Rough figures, taken from calculations and perturbed at random

## HfZrO4 [Pc], complex of substitutional silicon on the hafnium sublattice and tungsten replacing a hafnium atom, an ordered alloy
approximate HSE06 results
remark: some electrons of Si_Hf–W_Hf(-6) may be the host's own; Si_Hf–W_Hf(-6) may not be converged; the host may rearrange around Si_Hf–W_Hf(-6); some electrons of Si_Hf(-2) may be the host's own; some electrons of W_Hf(-6) may be the host's own; W_Hf(-6) may not be converged; the host may rearrange around W_Hf(-6)
pair binding energy for a Fermi level at the conduction band's bottom: -0.74 eV

## quartz-type GeO2, nearest-neighbour configuration of the V_O defect and an empty Ge lattice site
approximate HSE06 results
remark: the host may rearrange around v_Ge–v_O(0); v_Ge–v_O(0) may not be converged; v_Ge–v_O can rearrange into a lower defect; v_Ge can rearrange into a lower defect
binding energy, neutral complex from neutral partners: 4.64 eV

## β-Ga2O3, silicon replacing a gallium atom next to zirconium replacing a gallium atom
approximate HSE06 results
binding energy in the neutral charge state: -0.16 eV

## zinc-blende BAs, single C atom replacing As as a nearest neighbour of C at a site normally held by As
approximate HSE06 results
binding energy (positive if they attract) (C_As(-1) + C_As(-1) + 2 h⁺ → C_As–C_As(0)): 0.15 eV

## zinc-blende GaAs [F-43m], nearest-neighbor pair of a H atom at an interstitial site and B on the Ga site
approximate HSE06 results
binding energy (Fermi level at the conduction band's bottom): 1.25 eV

## α-Al2O3, C_Al substitution beside carbon replacing an aluminum atom
approximate HSE06 results
remark: the host may rearrange around C_Al–C_Al(0); C_Al–C_Al(0) may not be converged
binding energy in the neutral charge state: 5.27 eV

## wurtzite AlN, lithium at an aluminum site next to oxygen on the nitrogen site
approximate HSE06 results
charge-conserving binding energy for Li_Al(-2) + O_N(+1) → Li_Al–O_N(-1): 1.77 eV

## germanium, Sn on Ge's site next to Sn on Ge's site
approximate HSE06 results
binding energy for E_F pinned at the conduction band's bottom: 0.23 eV

## zinc-blende SiGe [F-43m], V_Si-O_i complex, an ordered alloy
approximate HSE06 results
remark: v_Si–O_i(-2) can rearrange into a lower defect
binding energy of the complex formed via v_Si(-2) + O_i(0) → v_Si–O_i(-2): 1.25 eV

## 4H-SiC, complex of Be substituting for Si and Be replacing a Si atom
approximate HSE06 results
remark: Be_Si–Be_Si(0) may not be converged; Be_Si–Be_Si can rearrange into a lower defect
binding energy, neutral complex from neutral partners: 0.06 eV

## polar orthorhombic HfO2, Sc_Hf substitutional defect with Sr occupying one Hf site as its nearest neighbour
approximate HSE06 results
remark: the host may rearrange around Sc_Hf–Sr_Hf(+2); the host may rearrange around Sr_Hf(+2)
fixed-charge binding energy for Sc_Hf(0) + Sr_Hf(+2) → Sc_Hf–Sr_Hf(+2): 0.67 eV

## wurtzite GaN [P63mc], C at a site normally held by Ga in the first coordination shell of Sn substituting for Ga
approximate HSE06 results
charge-conserving binding energy for C_Ga(+1) + Sn_Ga(+1) → C_Ga–Sn_Ga(+2): -0.45 eV

## diamond cubic Si [Fd-3m], In on Si's site next to In on Si's site
approximate HSE06 results
energy released by the reaction In_Si(-1) + In_Si(0) → In_Si–In_Si(-1): 0.49 eV

## MgO [Fm-3m], complex of a N atom occupying an O site and Na replacing a Mg atom
approximate HSE06 results
energy released by the reaction N_O(-1) + Na_Mg(-1) → N_O–Na_Mg(-2): -0.89 eV

## crystalline InGaZnO4, with Ga and Zn ordered in rows, single Al atom replacing Ga with substitutional Al on the Ga site as its nearest neighbour
approximate HSE06 results
energy released by the reaction Al_Ga(0) + Al_Ga(0) → Al_Ga–Al_Ga(0): 0.3 eV

## monoclinic ZrO2, chlorine substituting for oxygen next to hafnium substituting for zirconium
approximate HSE06 results
binding energy associated with Cl_O(-1) + Hf_Zr(0) → Cl_O–Hf_Zr(-1): 0.12 eV

## HfSiO4 [I41/amd], substitutional Si on the Hf site directly beside the Al-on-Si substitution
approximate HSE06 results
remark: Al_Si–Si_Hf can rearrange into a lower defect
binding energy (positive if they attract) (Al_Si(-1) + Si_Hf(-1) → Al_Si–Si_Hf(-2)): 0.46 eV

## cubic Y2O3 [Ia-3], Ca occupying one Y site immediately neighbouring F at a site normally held by O
approximate HSE06 results
binding energy associated with Ca_Y(0) + F_O(+1) → Ca_Y–F_O(+1): 0.58 eV

## zinc-blende InP, 1NN complex of O substituting for P with a vacant In site
approximate HSE06 results
remark: O_P–v_In can rearrange into a lower defect; v_In can rearrange into a lower defect
stabilization energy of the pair in O_P(+1) + v_In(-2) → O_P–v_In(-1): 1.76 eV